Within ML-r2SCAN, Tb2ZnS4 (Pnma) (at 300 K) is found to have an isotopically pure lattice thermal conductivity of 3.7 W/(m K).